{"formula": "PSnTe2Y4", "sg": "No. 10", "xc": "ML-r2SCAN+rVV10", "ρλ along the most favorable axis [×10⁻¹⁶ Ω m²]": 27.0}
{"formula": "Ag2Ba8Pd3", "sg": "No. 5", "xc": "ML-r²SCAN", "ρλ along the most favorable axis [×10⁻¹⁶ Ω m²]": 45.3}
{"formula": "GaNiRhSc", "sg": "No. 38", "xc": "ML-r²SCAN", "ρλ along the most favorable axis [×10⁻¹⁶ Ω m²]": 8.2}
{"formula": "Cr3CuY2", "sg": "No. 69", "xc": "ML-r²SCAN", "ρλ along the most favorable axis [×10⁻¹⁶ Ω m²]": 19.6}
{"formula": "Y4ZrCuPt3", "sg": "P4mm", "xc": "ML-r²SCAN", "ρλ along the most favorable axis [×10⁻¹⁶ Ω m²]": 12.9}
{"formula": "Nb3Zn", "sg": "No. 63", "xc": "ML-r²SCAN", "ρλ along the most favorable axis [×10⁻¹⁶ Ω m²]": 8.6}
{"formula": "Ca2CuPSb", "sg": "No. 36", "xc": "ML-r2SCAN+rVV10", "ρλ along the most favorable axis [×10⁻¹⁶ Ω m²]": 14.7}
{"formula": "AgLa4Sc", "sg": "No. 123", "xc": "ML-r²SCAN", "ρλ along the most favorable axis [×10⁻¹⁶ Ω m²]": 14.1}
{"formula": "Ca2Pt4InSb3", "sg": "Fmm2", "xc": "ML-r²SCAN", "ρλ along the most favorable axis [×10⁻¹⁶ Ω m²]": 15.7}
{"formula": "As3Co5P6Rh10", "sg": "No. 139", "xc": "ML-r²SCAN", "ρλ along the most favorable axis [×10⁻¹⁶ Ω m²]": 17.0}
{"formula": "AlC2Ti4", "sg": "No. 63", "xc": "ML-r²SCAN", "ρλ along the most favorable axis [×10⁻¹⁶ Ω m²]": 9.7}
{"formula": "Si8TaW3", "sg": "No. 123", "xc": "ML-r²SCAN", "ρλ along the most favorable axis [×10⁻¹⁶ Ω m²]": 19.0}
{"formula": "TiFe2P2", "sg": "P-3m1", "xc": "ML-r²SCAN", "ρλ along the most favorable axis [×10⁻¹⁶ Ω m²]": 15.9}
{"formula": "Cu3La4Sb8", "sg": "No. 121", "xc": "ML-r2SCAN+rVV10", "ρλ along the most favorable axis [×10⁻¹⁶ Ω m²]": 15.9}
{"formula": "AsPZn6", "sg": "No. 38", "xc": "ML-r²SCAN", "ρλ along the most favorable axis [×10⁻¹⁶ Ω m²]": 20.9}
{"formula": "Ca2Pt15Zn2", "sg": "R-3m", "xc": "ML-r²SCAN", "ρλ along the most favorable axis [×10⁻¹⁶ Ω m²]": 12.2}